Machine-learning estimates, not calculations

tetragonal TaRu(110) on a tetragonal FeGa3(001) substrate by ML-estimated r²SCAN+rVV10 (remark: this method failed a lab check: work of separation) => interface separation energy 3.64 J m⁻²
fcc Cu(111) on a rhombohedral RbLuSe2(10-14) substrate by ML-estimated r²SCAN+rVV10 (remark: this method failed a lab check: work of separation) => interface separation energy 0.87 J m⁻²
Pnma NiSi(011) on P-3m1 La2O2S(01-11) by ML-estimated r²SCAN+rVV10 (remark: this method failed a lab check: work of separation) => interface separation energy 1.49 J m⁻²
CsCl-type VTc(110) on a FeB-type TiB(001) substrate by ML-estimated r²SCAN+rVV10 => interface separation energy 4.88 J m⁻²
cubic RuAl(100) on an orthorhombic RuP2(010) substrate by ML-estimated r²SCAN+rVV10 (remark: this method failed a lab check: work of separation) => interface separation energy 4.54 J m⁻²
Au(111)/SrO(110) stack by ML-estimated r²SCAN+rVV10 (remark: this method failed a lab check: a work of adhesion's change between two substrates) => work of interfacial separation per unit area 1.1 J m⁻²
TiAl3-type NbGa3(001) on a Cu3Au-type HfIr3(100) substrate by ML-estimated r²SCAN+rVV10 => interface separation energy 6.07 J m⁻²
monoclinic BiO2(001) on a trigonal Pr2O3(0001) substrate by ML-estimated r²SCAN+rVV10 => interface separation energy 2.35 J m⁻²
body-centered cubic V(110) on a Cu3Au-type NbIr3(100) substrate by ML-estimated r²SCAN+rVV10 => interface separation energy 6.29 J m⁻²
cubic LaB6(111) on an antifluorite K2Te(111) substrate by ML-estimated r²SCAN+rVV10 (remark: this method failed a lab check: work of separation) => interface separation energy 0.78 J m⁻²
tetragonal W2B(101) on a rhombohedral CdCN2(01-12) substrate by ML-estimated r²SCAN+rVV10 (remark: this method failed a lab check: work of separation) => interface separation energy 2.14 J m⁻²
Rh(001)/Y2Si2O7(110) stack by ML-estimated r²SCAN+rVV10 (remark: this method failed a lab check: a work of adhesion's change between two substrates) => work of interfacial separation per unit area 1.34 J m⁻²